These calculated values have been blurred a little, so none is exact

According to approximate HSE06, vanadium incorporated on the Si sublattice adjacent to a Si-on-C antisite in 4H-carborundum has a trap depth Ec − Et (+/0) of 1.69 eV. At the approximate HSE06 level, N incorporated on the O sublattice adjacent to Hf incorporated on the Al sublattice (N_O–Hf_Al) in θ-aluminium oxide shows a trap depth Ec − Et (+/0) of 5.44 eV.